compound	space group	system	method	remark	result
C₈H₉NO₆	P1̄	nitrogen vacancy (V(N)), in the growth that favours it most	ML-r²SCAN with HSE06 band edges	further charges may be stable	defect formation energy with EF halfway between the VBM and CBM 1.78 eV
AlCuGeSiP₄	I4̄	hydrogen in an interstitial position (Hᵢ)	an ML model of the study of a defect (r²SCAN, against HSE06's band edges)	further charges may be stable	defect formation energy at mid-gap under the most favorable growth conditions 1.68 eV
Zn₃HgSe₃S	R3m	lithium at the mercury position (Li(Hg))	an ML model of the study of a defect (r²SCAN, against HSE06's band edges)	further charges may be stable	defect formation energy at mid-gap under the most favorable growth conditions -0.03 eV
Ca₂Ge₃O₈	C2/m	interstitial calcium (Caᵢ), in the growth that favours it most	ML-r²SCAN with HSE06 band edges	further charges may be stable	defect formation energy with EF halfway between the VBM and CBM 2.87 eV